Estimated by a model fitted to DFT

Bi(0001) on TiB(101) (FeB structure) by surrogate r²SCAN+rVV10 (remark: this method has passed no lab check, and failed one on pairs that react) → separation work 1.54 J m⁻²
LaP (100) grown on BaZrO₃ (110) by surrogate r²SCAN+rVV10 → ideal work of separation (W_sep) 1.25 J m⁻²
R-3m BaNiF6(11-20) on I4/mmm Th2N2Te(101) by surrogate r²SCAN+rVV10 → ideal work of separation (W_sep) 1.91 J m⁻²
perovskite CaSnO₃ (001) grown on Sr₂Ta₂O₇ (010) by surrogate r²SCAN+rVV10 → ideal work of separation (W_sep) 1.17 J m⁻²
P63/mmc Pt2Si3(10-10) on Fm-3m LaMg3(100) by surrogate r²SCAN+rVV10 → ideal work of separation (W_sep) 2.57 J m⁻²
LiTl (110) grown on ZnGeAs₂ (110) by surrogate r²SCAN+rVV10 (remark: this method failed a lab check: work of separation) → ideal work of separation (W_sep) 1.04 J m⁻²
HfMo₂ (111) grown on CdBr₂ (0001) by surrogate r²SCAN+rVV10 (remark: this method failed a lab check: work of separation) → ideal work of separation (W_sep) 0.77 J m⁻²
Mo (100) grown on Sn (101) by surrogate r²SCAN+rVV10 → ideal work of separation (W_sep) 3.81 J m⁻²
PtSn (101̄0) grown on AlInN₂ (010) [wurtzite (10-10)] by surrogate r²SCAN+rVV10 (remark: this method failed a lab check: work of separation) → ideal work of separation (W_sep) 2.08 J m⁻²
Fd-3m Ge(100) on Pa-3 RuTe2(100) by surrogate r²SCAN+rVV10 → ideal work of separation (W_sep) 1.4 J m⁻²
YPt₃ (100) grown on Ba₅Nb₄O₁₅ (0001) by surrogate r²SCAN+rVV10 (remark: this method failed a lab check: work of separation) → ideal work of separation (W_sep) 1.03 J m⁻²
Cmcm Y3Ge4(001) on Pbam Ru5Si3(110) by surrogate r²SCAN+rVV10 → ideal work of separation (W_sep) 3.65 J m⁻²
Ir₃Si (101) grown on NdTe (100) by surrogate r²SCAN+rVV10 → ideal work of separation (W_sep) 2.66 J m⁻²
ZrS₃ (001) grown on AlNbO₄ (001) by surrogate r²SCAN+rVV10 → ideal work of separation (W_sep) 0.25 J m⁻²
NbAs (103) grown on ZrN (100) by surrogate r²SCAN+rVV10 → ideal work of separation (W_sep) 1.78 J m⁻²
NdCd (100) grown on K (111) by surrogate r²SCAN+rVV10 → ideal work of separation (W_sep) 0.77 J m⁻²
P63/mmc Mg(0001) on Fm-3m CeO2(110) by surrogate r²SCAN+rVV10 (remark: this method failed a lab check: work of separation) → ideal work of separation (W_sep) 1.63 J m⁻²
Ti₃Ge (101) grown on K₃As (0001) by surrogate r²SCAN+rVV10 (remark: this method failed a lab check: work of separation) → ideal work of separation (W_sep) 1.32 J m⁻²
KMgF₃ (100) grown on BaO (100) by surrogate r²SCAN+rVV10 → ideal work of separation (W_sep) 1.86 J m⁻²
Rh₂P (110) grown on Nb₅Se₄ (100) by surrogate r²SCAN+rVV10 → ideal work of separation (W_sep) 1.2 J m⁻²
ThTe (110) grown on Zr₃Ge (100) by surrogate r²SCAN+rVV10 → ideal work of separation (W_sep) 2.37 J m⁻²
HfRu (100) grown on hexagonal CdSe (101̄0) by surrogate r²SCAN+rVV10 (remark: this method failed a lab check: work of separation) → ideal work of separation (W_sep) 1.91 J m⁻²
Fm-3m AcH2(111) on I41/amd TbVO4(100) by surrogate r²SCAN+rVV10 (remark: this method failed a lab check: work of separation) → ideal work of separation (W_sep) 1.46 J m⁻²
CoPt (001) grown on Nb₂AlC (0001) by surrogate r²SCAN+rVV10 → ideal work of separation (W_sep) 5.73 J m⁻²